Estimates, from a fitted model

compound | ML-estimated room-temperature thermal conductivity [W/(m K)]
BaCd2Bi2 1.20
ErZnNO 4.63
BiRbSeO 0.72
TiTe$_{2}$H 2.26
CrAs$_{2}$ 6.4
Al$_{2}$Na$_{3}$Br$_{9}$ 0.61
NbCu$_{3}$S$_{3.85}$Se$_{0.15}$ 3.62
DyMnS3 1.43
In6SbP4.75As0.25 (F-43m) 8.7
Rb3GeTe3 0.61
Al$_{2}$Mg$_{3}$Ge$_{3}$O$_{12}$ 4.30
AsSeO 2.02
BaAs$_{3}$ 1.09
Cs2I3Na 0.56
Ga$_{2}$ZnCl$_{8}$ 1.07
FeTiSb 11.9
CsS$_{5}$SrTiYb 1.13
Ba$_{2}$P$_{2}$Be 1.44
Cr$_{2}$BaGeSe$_{6}$ 0.83
KGd2Ag3Te5 0.60
K$_{0.2}$InCu$_{0.45}$Ag$_{0.3}$O$_{2}$ (I$\bar{4}$2d) 2.76
Mg$_{2}$YSb$_{2}$ (P$\bar{3}$m1) 3.95
YbLiS2 2.70
Cu$_{3}$NbS$_{3.76}$Se$_{0.24}$ 3.37
FeZr$_{5}$Ge$_{3}$ (P6$_{3}$/mcm) 5.9
Rh$_{3}$RbBr$_{10}$ 0.77
CeOLuSe$_{2}$ 1.50
GeAs$_{1.9}$Gd$_{0.1}$ 2.85
Li$_{3}$KSe$_{2}$ 3.33
Si$_{0.3}$Ge$_{0.7}$C 146
RbLu(SO4)2 2.10
SrS$_{3}$ 1.80